Estimated by a model fitted to DFT

estimated r2SCAN+rVV10 gives a rubidium chloride (100) [Fm3̄m]/LiC(011) [Immm] junction an ideal work of separation of 0.3 J/m2.
estimated r2SCAN+rVV10 gives a SrHg(100) [Pm3̄m]/indium sulfide (001) [I4₁/amd] junction (remark: this method failed a lab check: work of separation) an ideal work of separation of 2.2 J/m2.
estimated r2SCAN+rVV10 gives a LaAsTe(001) [Pnma]/SnSb₂Te₄(0001) [R3̄m] junction an ideal work of separation of 0.5 J/m2.
estimated r2SCAN+rVV10 predicts that an Y₃TaO₇(010) [C222₁]/CZTS(001) [I4̄] junction has an ideal work of separation of 1.4 J/m2.
estimated r2SCAN+rVV10 predicts that a thulium oxyiodide (001) [P4/nmm]/CaCd₂As₂(0001) [P3̄m1] junction has an ideal work of separation of 0.3 J/m2.
estimated r2SCAN+rVV10 predicts that a zirconium dodecaboride (100) [Fm3̄m]/calcium oxide (100) [Fm3̄m] junction (remark: this method failed a lab check: work of separation) has an ideal work of separation of 1.3 J/m2.
estimated r2SCAN+rVV10 gives P-31m Ta2N(0001) on Im-3m Na(110) an ideal work of separation of 1.6 J/m2.
estimated r2SCAN+rVV10 predicts that Ibam Ba2ZnAs2(010) on Fd-3m Ge(110) has an ideal work of separation of 0.8 J/m2.
estimated r2SCAN+rVV10 predicts that P21/c Pd7Se2(001) on P63/mcm Hf5Al3N(10-10) has an ideal work of separation of 3.9 J/m2.
estimated r2SCAN+rVV10 gives a tungsten(110) [Pm3̄n]/red lead (100) [Pbam] junction (remark: this method failed a lab check: work of separation) an ideal work of separation of 3.2 J/m2.
estimated r2SCAN+rVV10 predicts that an aluminum(110) [Fm3̄m]/HfRu(110) [Pm3̄m] junction has an ideal work of separation of 3.2 J/m2.
estimated r2SCAN+rVV10 gives a LaNi₂(110) [Fd3̄m]/VTc(110) [Pm3̄m] junction an ideal work of separation of 3.6 J/m2.
estimated r2SCAN+rVV10 gives a Hf₃Te₂(001) [I4/mmm]/barium aluminate (0001) [P6₃22] junction (remark: this method failed a lab check: work of separation) an ideal work of separation of 0.4 J/m2.
estimated r2SCAN+rVV10 gives an indium monosulfide (100) [Pnnm]/silver zinc tin sulfide (001) [I4̄2m] junction an ideal work of separation of 0.3 J/m2.
estimated r2SCAN+rVV10 predicts that Pm-3n Nb3Au(100) on P63/mmc PdTe(0001) has an ideal work of separation of 3.5 J/m2.
estimated r2SCAN+rVV10 gives a potassium(110) [Im3̄m]/barium fluoride (111) [Fm3̄m] junction (remark: this method failed a lab check: work of separation) an ideal work of separation of 0.3 J/m2.
estimated r2SCAN+rVV10 gives tungsten trioxide (001) covered by lithium(110) (remark: this method failed a lab check: a work of adhesion's change between two substrates) an ideal work of separation of 2.7 J/m2.
estimated r2SCAN+rVV10 gives a cadmium sulfide (0001)A [P6₃mc]/RbLuSe₂(0001) [R3̄m] junction an ideal work of separation of 0.3 J/m2.
estimated r2SCAN+rVV10 gives a NbRu(110) [P4/mmm]/zinc chloride (010) [Pna2₁] junction (remark: this method failed a lab check: work of separation) an ideal work of separation of 1.6 J/m2.
estimated r2SCAN+rVV10 predicts that a dicobalt silicide (100) [Pnma]/LaGa₂(0001) [P6/mmm] junction has an ideal work of separation of 3.3 J/m2.
estimated r2SCAN+rVV10 gives lithium fluoride (110) covered by antimony(0001) (remark: this method failed a lab check: a work of adhesion's change between two substrates) an ideal work of separation of 0.2 J/m2.
estimated r2SCAN+rVV10 gives P4mm BaTiO3(110) on P63/mmc InGaO3(11-20) an ideal work of separation of 1.5 J/m2.
estimated r2SCAN+rVV10 gives a CuAu₃(110) [Pm3̄m]/barium nickelate (101̄0) [P6₃/mmc] junction (remark: this method failed a lab check: work of separation) an ideal work of separation of 1 J/m2.
estimated r2SCAN+rVV10 gives a distrontium germanide (010) [Pnma]/CaGa₄O₇(100) [C2/c] junction an ideal work of separation of 2.3 J/m2.